Machine-learning estimates, not calculations

Calculations on Nb4N5(100) (I4/m) grown on Co(110) (Fm-3m) with estimated r2SCAN+rVV10 yield an ideal work of separation (W_sep) of 2.8 J/m².